Estimated by a model fitted to DFT

formula, method, remark, result
ruthenium aluminide (100)/tungsten carbide (11-20) junction, ML-estimated r²SCAN+rVV10, -, work of separation per unit area 5.98 J m-2
Fm-3m ScS(100) on I4/mcm CuAl2(211), ML-estimated r²SCAN+rVV10, -, work of separation per unit area 1.35 J m-2
Bi2Te2S(0001)/ferroelectric orthorhombic zirconia(100) junction, ML-estimated r²SCAN+rVV10, -, work of separation per unit area 0.33 J m-2
BST50(110) [perovskite (100)]/strontium hafnate (001) junction, ML-estimated r²SCAN+rVV10, -, work of separation per unit area 1.65 J m-2
Pnma Ni2Si(001) on Fm-3m Ag(111), ML-estimated r²SCAN+rVV10, -, work of separation per unit area 2.48 J m-2
hafnium(0001) on top of calcium oxide (001) (rock salt type), ML-estimated r²SCAN+rVV10, this method failed a lab check: a work of adhesion's change between two substrates, interface separation energy 1.03 J m-2
diplatinum silicide (101)/barium orthotitanate (010) junction, ML-estimated r²SCAN+rVV10, this method failed a lab check: work of separation, work of separation per unit area 0.83 J m-2
nickel monosilicide (001)/VNi3(112) junction, ML-estimated r²SCAN+rVV10, -, work of separation per unit area 4.17 J m-2
pentavanadium trisilicide (101)/lead bromide (001) junction, ML-estimated r²SCAN+rVV10, this method failed a lab check: work of separation, work of separation per unit area 1.25 J m-2
niobium diselenide (0001)/TaRu(101) junction, ML-estimated r²SCAN+rVV10, -, work of separation per unit area 2.34 J m-2
titanium aluminide (101)/MgAl2Se4(0001) junction, ML-estimated r²SCAN+rVV10, this method failed a lab check: work of separation, work of separation per unit area 0.47 J m-2
Cu2SnTe3(010)/nickel(110) junction, ML-estimated r²SCAN+rVV10, -, work of separation per unit area 2.48 J m-2